Rough figures, taken from calculations and perturbed at random.

With exchange and correlation described by approximate r²SCAN, the binding energy (positive if they attract) (Nb_Ti(+1) + v_Ti(0) → Nb_Ti–v_Ti(+1)) for Nb at the Ti position adjacent to a Ti-site vacancy (Nb_{Ti}–V_{Ti}) in rutile TiO2 (remark: sensitive to the host's soft mode; the host may rearrange around Nb_Ti–v_Ti(+1); the host may rearrange around v_Ti(0)) is about 0.16 eV.
The value we adopt for the approximate PBE0 binding energy (positive if they attract) (Zr_Y(+1) + O_i(0) → Zr_Y–O_i(+1)) of Zr at the Y position adjacent to a native O interstitial (Zr_{Y}–O_{i}) in bixbyite Y2O3 is about 0.13 eV.
This section concerns F at the O position adjacent to Ti at the Ga position (F_{O}–Ti_{Ga}) in monoclinic Ga2O3, whose binding energy (positive if they attract) (F_O(+1) + Ti_Ga(+1) → F_O–Ti_Ga(+2)) in approximate PBE0 is about -0.5 eV.
The approximate HSE binding energy (positive if they attract) (Ca_Ga(0) + Sn_Ga(+1) → Ca_Ga–Sn_Ga(+1)) for Ca at the Ga position adjacent to Sn at the Ga position (Ca_{Ga}–Sn_{Ga}) in beta-Ga2O3 (C2/m) is about 0.52 eV.
Using approximate r²SCAN, we find that the binding energy (positive if they attract) (C_O(-2) + F_O(+1) → C_O–F_O(-1)) for C at the O position adjacent to F at the O position (C_{O}–F_{O}) in ferroelectric orthorhombic HfO2 is about 0.68 eV.
The table lists the approximate HSE binding energy (positive if they attract) (C_N(-1) + Zr_Al(+1) → C_N–Zr_Al(0)) for C at the N position adjacent to Zr at the Al position (C_{N}–Zr_{Al}) in AlN as about 0.93 eV.
If approximate HSE is used for Y on Zr's site next to a vacancy of O in monoclinic ZrO2 (P21/c) (remark: the host may rearrange around Y_Zr(+1)), the resulting binding energy (positive if they attract) (Fermi level at the host's own trapped hole's level) is 0.3 eV.
Property: binding energy (positive if they attract) (Be_Si(-1) + Be_Si(0) → Be_Si–Be_Si(-1)); system: Be at the Si position adjacent to Be at the Si position (Be_{Si}–Be_{Si}) in 4H-SiC (remark: Be_Si–Be_Si can rearrange into a lower defect); approximate r²SCAN value: about 0.6 eV.
If you need the binding energy (positive if they attract) (Bi_Si(+1) + Pt_Si(0) → Bi_Si–Pt_Si(+1)) for a substitutional Bi impurity adjacent to a substitutional Pt impurity (Bi_{Si}–Pt_{Si}) in Si, approximate r²SCAN gives 0.4 eV.
Estimated binding energy (positive if they attract) (S_O(0) + Cu_i(-1) → S_O–Cu_i(-1)) for S at the O position adjacent to an interstitial Cu atom (S_{O}–Cu_{i}) in low quartz (SiO2) (remark: the host may rearrange around S_O–Cu_i(-1); the host may rearrange around Cu_i(-1)) (approximate r²SCAN): 0.93 eV.
The value we adopt for the approximate PBE0 binding energy (positive if they attract) (Al_Ge(-1) + v_O(+2) → Al_Ge–v_O(+1)) of Al at the Ge position adjacent to an O-site vacancy (Al_{Ge}–V_{O}) in rutile GeO2 is about 1.19 eV.
The binding energy (positive if they attract) (Fermi level at the host's own trapped hole's level) that approximate HSE assigns to Ti on Zr's site next to a vacancy of Zr in monoclinic ZrO2 (P21/c) (remark: the host may rearrange around Ti_Zr–v_Zr(0); Ti_Zr–v_Zr can rearrange into a lower defect; the host may rearrange around Ti_Zr(+2); the host may rearrange around v_Zr(0); v_Zr can rearrange into a lower defect) is 0.3 eV.
